Rough figures, taken from calculations and perturbed at random.

The approximate HSE06 prediction for the E_b for neutral pair from neutral constituents (positive = bound) of a complex of Al substituting for Ga and a vacant N site (AlGa–VN) in wurtzite GaN is -0.20 eV.
With approximate HSE06, the energy on the As site in the fourth atomic layer of GaAs relative to the main interface site for Bi in place of As at the interface of In0.25Ga0.75As on GaAs(001) (1.56×10¹⁴ per cm²) is about 0.0 eV.
Property: segregation energy from bulk GaAs; system: bismuth occupying the arsenic site at the boundary between the In0.25Ga0.75As layer and the underlying GaAs(001) (incorporated dose: 1.56x10^14 at/cm2); approximate HSE06 value: about 0.02 eV.
Going by approximate HSE06+SOC, the conduction band discontinuity ΔE_c (positive if higher in the second layer) for the GaSb/CdSe0.9375S0.0625 heterojunction, coherently strained to (110)-oriented GaSb (remark: this method failed a lab check: barrier for electrons) should be about -0.43 eV.
For Mo migration by the interstitial mechanism in La2O3 (P-3m1, hexagonal, charge +2) (remark: The lowest form's or the saddle's largest moves, in the smaller cell and then in HSE06, add up to over 0.8 Å, so HSE06's value is less sure; If the spin changes on the way, to 2 unpaired electrons, the barrier in r2SCAN could be as low as 2.43 eV; If the spin changes on the way, to 2 unpaired electrons, the barrier in HSE06 could be as low as 2.43 eV), the migration energy in the (0 0 1) plane expected from approximate r2SCAN is 3.17 eV.
System: an orthorhombic ZrPtGe (001) contact to rhombohedral Ba2NF (0001) (remark: this method failed a lab check: a barrier's change between two metals on one substrate); functional: approximate r²SCAN+rVV10 with HSE06 band edges; Schottky barrier Φ_p: about 0.86 eV.
